Estimated by a model fitted to DFT

P on interstitial sites [0] in Ge (Fd-3m) (diamond-cubic) was studied in surrogate r2SCAN, where its energy barrier for diffusion (excluding formation) equals 0.68 eV.
Sb in interstitial configuration with charge +1 in GeO2 (P3121) (α-quartz) was studied in surrogate r2SCAN, where its migration barrier equals 0.82 eV.
La_Al bound to a nearest-neighbour Al vacancy with charge -3 in AlAs (zinc-blende) was studied in estimated HSE06, where its diffusion barrier equals 2.48 eV.
Bi(i) with charge +3 in Al2O3 (θ-phase) was studied in estimated HSE06, where its hopping barrier for long-range diffusion equals 1.58 eV.
Interstitial Pt atoms carrying total charge 0 in tetragonal ZrO2 was studied in surrogate HSE06, where its rate-limiting migration barrier equals 1.51 eV.
Interstitial vanadium diffusion in bixbyite yttrium oxide (charge state +3) was studied in ML-estimated HSE, where its migration barrier equals 1.99 eV.
Within ML-estimated r2SCAN, interstitial arsenic diffusion in CaF2 (Fm-3m) (fluorite-type, charge -1) is found to have an activation energy for migration of 0.65 eV.
The +3 state of substitutional I on the O sublattice diffusing with a O vacancy in Y3Al5O12 (Ia-3d) (garnet) was studied in estimated r2SCAN, where its rate-limiting migration barrier equals 2.58 eV.
As migration by the vacancy mechanism in ZnS (F-43m) (zinc-blende, on Zn's site, paired with a vacancy of Zn, charge -1) was studied in ML-r2SCAN, where its kinetic barrier to long-range diffusion equals 1.83 eV.
Within ML-predicted r2SCAN, Sr migration by the vacancy mechanism in In2O3 (Ia-3) (bixbyite, on In's site, paired with a vacancy of In, charge -4) is found to have a migration barrier of 2.3 eV.
Within ML-estimated r2SCAN, As_int with charge +3 in 4H-SiC is found to have a diffusion barrier of 2.53 eV.
The +1 state of N interstitial in α-quartz SiO2 was studied in ML-predicted r2SCAN, where its hopping barrier for long-range diffusion equals 1.36 eV.
Within ML-estimated r2SCAN, W atom at an interstitial site [+1] in InGaAs2 (P-4m2) (ordered zinc-blende) is found to have a kinetic barrier to long-range diffusion of 0.79 eV.
W in interstitial configuration in charge state 0 in ZnTe (F-43m) (zinc-blende) was studied in ML-estimated r2SCAN, where its long-range migration barrier equals 1.2 eV.
Pd in interstitial configuration [+2] in HfO2 (monoclinic) was studied in ML-predicted HSE06, where its migration barrier equals 3.71 eV.
Within estimated HSE06, Re migration by the interstitial mechanism in SnO (P4/nmm) (tetragonal, charge +1) is found to have a migration enthalpy of 1.27 eV.
Within surrogate r2SCAN, Br migration by the vacancy mechanism in Ti (P63/mmc) (hcp, on Ti's site, paired with a vacancy of Ti) is found to have a diffusion barrier of 0.92 eV.
Interstitial Si atoms in the +2 charge state in Hf0.5Zr0.5O2 in hafnia's polar orthorhombic form, with Hf and Zr in alternate (001) planes was studied in estimated HSE06, where its migration barrier equals 1.62 eV.
Within ML-r2SCAN, interstitial Ti diffusion in AlN (P63mc) (wurtzite, charge 0) is found to have a migration barrier of 1.98 eV.